* Ti4Be2Cu6Ir5 in #63: ML-r2SCAN, quasi-harmonic to first order r2SCAN-calculated average linear thermal expansivity at room temperature 9.0 ×10⁻⁶ K⁻¹
* MoOsZn4 in #216: ML-r2SCAN average linear thermal expansivity at room temperature 9.9 ×10⁻⁶ K⁻¹
* Ca8H2As4O in #139: ML-r2SCAN+U average linear thermal expansivity at room temperature 16.0 ×10⁻⁶ K⁻¹
* AgGe2Pd6Pt in #14: ML-r2SCAN, quasi-harmonic to first order r2SCAN-calculated average linear thermal expansivity at room temperature 13.3 ×10⁻⁶ K⁻¹
* MgMn3ZnIn2O8 in #82: ML-r2SCAN, quasi-harmonic to first order r2SCAN-calculated average linear thermal expansivity at room temperature 4.6 ×10⁻⁶ K⁻¹
* Pr4RhPd in #26: ML-r2SCAN, quasi-harmonic to first order r2SCAN-calculated average linear thermal expansivity at room temperature 10.5 ×10⁻⁶ K⁻¹
* YMnCo4 in I-4m2: ML-r2SCAN, quasi-harmonic to first order r2SCAN-calculated average linear thermal expansivity at room temperature 11.9 ×10⁻⁶ K⁻¹
* Mn3As in #82: ML-r2SCAN average linear thermal expansivity at room temperature 18.3 ×10⁻⁶ K⁻¹
* Zn3NiO4 in #148: ML-r2SCAN+U average linear thermal expansivity at room temperature 6.9 ×10⁻⁶ K⁻¹
* Ta3B9W12C2 in #63: ML-r2SCAN, quasi-harmonic to first order r2SCAN-calculated average linear thermal expansivity at room temperature 5.3 ×10⁻⁶ K⁻¹
* Ti7TaO8 in Fm-3m: ML-r2SCAN average linear thermal expansivity at room temperature 7.1 ×10⁻⁶ K⁻¹
* Ga6Fe51Pt6Rh4 in #29: ML-r2SCAN average linear thermal expansivity at room temperature 10.8 ×10⁻⁶ K⁻¹